Estimates, from a fitted model

CdIn3 features an ML-estimated formation enthalpy of -0.07 eV/atom.
Sn2.92Ge0.08Ir features an ML-estimated formation enthalpy of -0.19 eV/atom.